# Properties predicted by machine learning for known or invented materials (not calculations)

[ML-r2SCAN] Pt7AuP2 (Cm): plasmonic quality factor −ε1/ε2 at 633 nm = 0.20